Compound	Symmetry	Method	Remark	Result
a-Sc0.8Sr0.2O1.4/4H-SiC	-	ML-r²SCAN with hybrid band edges	a learned potential made the glass; this method failed a lab check	CBO (Sc0.8Sr0.2O1.4 relative to 4H-SiC) 0.46 eV
SrInMoF6	P-31c, trigonal	ML-r²SCAN+U and HSE06	-	high-frequency dielectric constant ε_∞ 2.52
amorphous As33W25Al23Ga19 oxide	-	ML-r²SCAN with HSE06's shift	a learned potential made the glass; this method failed a lab check	predicted Tauc gap energy E_T 4.39 eV
interface of Ga0.75Al0.25As with GaP0.25As0.75, strained to GaAs (001)	-	ML-HSE06 + SOC	this method failed a lab check	valence band offset E_v(Al0.25Ga0.75As) − E_v(GaAs0.75P0.25) -0.07 eV